Machine-learning estimates, not calculations

| crystal | system | functional | E_bind for As_O⁵⁺ + N_i²⁺ -> (As_O–N_i)⁷⁺ (positive means attraction) [eV] |
|---|---|---|---|
| monoclinic zirconium dioxide | oxygen-site arsenic next to a nitrogen interstitial (As_O–N_i) | ML-predicted HSE06 hybrid DFT | -0.64 |